# Neural-network predictions (not first-principles results)

Calculations on Li4Mg2Mn5BiO14 in P-1 with ML-r2SCAN+U+rVV10 yield a largest atomic moment of 3.38 μB.
With ML-r²SCAN, we obtain for Ru₆In₅Sr₁₃O₃₃ in I4̄m2 a largest atomic moment of 1.26 μB.
Calculations on CoNi2O6 in P-31m with ML-r2SCAN+U+rVV10 yield a largest atomic moment of 1.26 μB.
Calculations on ReCu₅O₄ in C2/c with ML-r²SCAN yield a largest atomic moment of 0.69 μB.